Machine-learning estimates, not calculations

| compound | system | functional | remark | result |
|---|---|---|---|---|
| β-Ga2O3 | Na replacing a Ga atom beside F at an O site | estimated HSE06 | - | binding energy (attraction positive) for F_O(+1) + Na_Ga(0) → F_O–Na_Ga(+1) 0.96 eV |
| diamond | S on the C sublattice next to Fe at a site normally held by C | ML-HSE06 | - | binding energy (positive if they attract) (Fe_C(-1) + S_C(-1) → Fe_C–S_C(-2)) 2.69 eV |
| β-Si3N4 | Li_Si-Zr_Si pair | surrogate HSE06 | shallow levels aren't counted | (-1/-2) level measured from the valence band maximum 2.18 eV |
| β-SiC | substitutional Ta on the Si site directly beside a single O atom replacing C | ML-estimated HSE06 | - | binding energy at E_F = the valence band's top -0.75 eV |